Machine-learning estimates, not calculations

We ran ML-r2SCAN+rVV10 on a Cd (0001)/Na2O (111) stack (remark: this method failed a lab check: a work of adhesion's change between two substrates) and found that its work of interfacial separation per unit area is 0.49 J/m². When P63/mmc Hf2S(0001) on P63mc MoN(11-20) is calculated with ML-r2SCAN+rVV10, the interface separation energy is 4.64 J/m². We ran ML-r2SCAN+rVV10 on NbN (10-11) [P-6m2] grown on Ba3As2O8 (01-12) [R-3m] (remark: this method failed a lab check: work of separation) and found that its interface separation energy is 1.38 J/m². When I-42d ZnSiAs2(110) on Fd-3m La2Zr2O7(110) is calculated with ML-r2SCAN+rVV10, the interface separation energy is 0.86 J/m². We ran ML-r2SCAN+rVV10 on V3B2 (100) [P4/mbm] grown on RbDyS2 (0001) [R-3m] (remark: this method failed a lab check: work of separation) and found that its interface separation energy is 0.47 J/m². When Pd2B (101) [Pnnm] grown on Zr (0001) [P63/mmc] is calculated with ML-r2SCAN+rVV10, the interface separation energy is 4.09 J/m². We ran ML-r2SCAN+rVV10 on BaBiO3 (111) [C2/m] grown on TmNiSb (110) [F-43m] and found that its interface separation energy is 2.87 J/m². We ran ML-r2SCAN+rVV10 on Cu3Sn (100) [Pmmn] grown on SrNbO3 (010) [Pnma] and found that its interface separation energy is 1.33 J/m². We ran ML-r2SCAN+rVV10 on LiGa (111) [Fd-3m] grown on SbI3 (0001) [R-3] (remark: this method failed a lab check: work of separation) and found that its interface separation energy is 0.57 J/m². When Ti2AlC (0001) [P63/mmc] grown on ZrSi (010) [Cmcm] is calculated with ML-r2SCAN+rVV10, the interface separation energy is 4.31 J/m². We ran ML-r2SCAN+rVV10 on WTe2 (001) [Pmn21] grown on Zr2Se (010) [Pnnm] and found that its interface separation energy is 1.41 J/m². When NdZn (110) [Pm-3m] grown on Mo2GaC (10-12) [P63/mmc] is calculated with ML-r2SCAN+rVV10, the interface separation energy is 2.85 J/m².